Machine-learning estimates, not calculations

According to ML-HSE06, B on Hf's site next to Y on Hf's site in polar orthorhombic HfO2 (remark: shallow levels aren't counted) has a +1/0 level, VBM-referenced of 0.69 eV.
At the ML-estimated HSE06 level, the Be_Zr-Cd_Zr complex in monoclinic ZrO2 in P21/c (remark: shallow levels aren't counted) shows a 0/-1 ionization level above the VBM of 1.21 eV.
According to ML-HSE06, a nearest-neighbor pair of interstitial carbon and substitutional arsenic on the silicon sublattice in alpha-quartz SiO2 in P3221 (remark: shallow levels aren't counted) has a thermodynamic charge transition level (-1/-3) from the valence band of 6.99 eV.
According to ML-predicted HSE06, the nearest-neighbour pair of substitutional S on the O site and the V_In defect in bixbyite In2O3 (remark: shallow levels aren't counted) has a transition level above valence band (+3/+2) of 1.68 eV.
At the ML-estimated HSE06 level, a nearest-neighbor pair of interstitial Mn and a Cr_i interstitial in cubic diamond (C) (remark: shallow levels aren't counted) shows a position of the +1/0 level above the VBM of 3.71 eV.
According to ML-predicted HSE06, the K_i defect with the Cl interstitial as its nearest neighbour in Si-I (remark: shallow levels aren't counted) has an energy of the +2/+1 transition above the valence band top of 0.7 eV.
According to surrogate HSE06, a nearest-neighbor pair of Y substituting for Ga and K on the Ga site in wurtzite GaN in P63mc (remark: shallow levels aren't counted) has a ε(+1/0) above the valence band maximum of 0.33 eV.
According to estimated HSE06, a nearest-neighbor pair of a Be_i interstitial and Ag substituting for B in zinc-blende BN (remark: shallow levels aren't counted) has a location of ε(0/-1) above the valence band edge of 5.32 eV.
According to estimated HSE06, the B_Ge-Re_Ge pair in germanium (remark: shallow levels aren't counted) has a E(+1/0) − E_VBM of 0.44 eV.
At the ML-HSE06 level, a single Hf atom replacing Si directly beside substitutional Ba on the Si site in β-Si3N4 in P63/m (remark: shallow levels aren't counted) shows a (+1/0) level measured from the valence band maximum of 0.58 eV.
According to ML-HSE06, Te on S's site next to interstitial H in zinc-blende ZnS (remark: shallow levels aren't counted) has a +1/-1 level, VBM-referenced of 2.22 eV.
At the ML-predicted HSE06 level, a complex of Ti substituting for Y and the C_i defect at nearest-neighbour separation in bixbyite Y2O3 (remark: shallow levels aren't counted) shows a E(-1/-2) − E_VBM of 4.48 eV.
At the ML-predicted HSE06 level, the As_Ti-In_Ti pair in rutile (TiO2) (remark: shallow levels aren't counted) shows a +1/0 thermodynamic level (from VBM) of 0.32 eV.
At the estimated HSE06 level, the Y_Ga substitutional defect adjacent to Fe at a site normally held by Ga in β-Ga2O3 in C2/m (remark: shallow levels aren't counted) shows a thermodynamic 0/-1 level above the valence band of 3.74 eV.
According to surrogate HSE06, Li occupying one Al site paired with Re occupying one Al site at nearest-neighbour distance in wurtzite AlN (remark: shallow levels aren't counted) has a ε(-1/-2) referenced to the valence band edge of 4.39 eV.
According to ML-predicted HSE06, a complex of substitutional tungsten on the hafnium sublattice and a zinc atom occupying a silicon site in hafnon (HfSiO4) (remark: shallow levels aren't counted) has a -3/-4 thermodynamic level (from VBM) of 6.95 eV.
According to estimated HSE06, Be replacing a Si atom paired with Lu at a Ge site in SiGe, ordered as zinc blende (the real alloy is random) (remark: shallow levels aren't counted) has a (0/-1) level measured from the valence band maximum of 0.15 eV.
According to ML-HSE06, the nearest-neighbour configuration of the S-on-O substitution and Ga occupying one O site in sinoite (Si2N2O) (remark: shallow levels aren't counted) has a thermodynamic +2/+1 level above the valence band of 1.09 eV.
At the surrogate HSE06 level, C in place of one S atom next to a Ca_Mo substitution in bulk 2H-MoS2 (remark: shallow levels aren't counted) shows a ε(-1/-2) − E_V of 0.99 eV.
According to ML-estimated HSE06, a nearest-neighbor pair of carbon in place of one oxygen atom and an Al_Zr substitution in zircon, ZrSiO4 (remark: shallow levels aren't counted) has an energy of the -1/-2 transition above the valence band top of 4.22 eV.
At the ML-predicted HSE06 level, the Be interstitial immediately neighbouring the Ti_Si substitutional defect in 4H-SiC (remark: shallow levels aren't counted) shows a +2/+1 charge-state transition energy above the VBM of 1.86 eV.
According to ML-HSE06, the C_O-V_Be pair in wurtzite BeO (remark: shallow levels aren't counted) has a +2/+1 ionization level above the VBM of 2.7 eV.
According to ML-predicted HSE06, the Te_O-Fe_i complex in hexagonal La2O3 (remark: shallow levels aren't counted) has a +1/0 ionization level above the VBM of 3.47 eV.
According to ML-HSE06, Ge on Al's site next to interstitial Cl in θ-Al2O3 in C2/m (remark: shallow levels aren't counted) has a 0/-2 level relative to the VBM of 5.55 eV.
At the surrogate HSE06 level, F on P's site next to interstitial Mn in zinc-blende GaP in F-43m (remark: shallow levels aren't counted) shows a thermodynamic +2/+1 level above the valence band of 0.47 eV.
According to ML-predicted HSE06, substitutional Ga on the As site directly beside the F_i defect in zinc-blende BAs (remark: shallow levels aren't counted) has a +1/0 level relative to the VBM of 0.22 eV.
According to ML-HSE06, Ga substituting for O paired with N in place of one O atom in rock-salt MgO (remark: shallow levels aren't counted) has a ε(+5/+4) above the valence band maximum of 0.18 eV.
At the surrogate HSE06 level, one La atom in place of a host Zn atom next to a single Ge atom replacing Zn in crystalline InGaZnO4, with Ga and Zn ordered in rows (remark: shallow levels aren't counted) shows a +3/+1 thermodynamic level (from VBM) of 2.95 eV.
At the estimated HSE06 level, a nearest-neighbor pair of a F_O substitution and copper in place of one germanium atom in α-quartz GeO2 in P3121 (remark: shallow levels aren't counted) shows a transition level above valence band (-1/-2) of 3.16 eV.
At the surrogate HSE06 level, a complex of B substituting for Ce and a single B atom replacing Ce at nearest-neighbour separation in cubic CeO2 (remark: shallow levels aren't counted) shows a ε(+3/+2) referenced to the valence band edge of 0.26 eV.
At the estimated HSE06 level, the first-neighbour pair formed by the V_O defect and substitutional C on the O site in rhombohedral LaAlO3 (remark: shallow levels aren't counted) shows an energy of the +6/+4 transition above the valence band top of 2.14 eV.
At the ML-predicted HSE06 level, a nearest-neighbor pair of Sr in place of one Ga atom and a Be atom occupying a Ga site in GaSb-I (remark: shallow levels aren't counted) shows a transition level above valence band (-1/-2) of 0.18 eV.